ML estimates for materials that may not exist (not calculations).

We ran ML-HSE06+SOC on the junction between Al0.75Ga0.25As0.9375Sb0.0625 and In0.375Ga0.625As0.9375P0.0625 on a (001) InP substrate (remark: this method failed a lab check) and found that its band offset VBM(Al0.75Ga0.25As0.9375Sb0.0625) − VBM(In0.375Ga0.625As0.9375P0.0625) is -0.2 eV.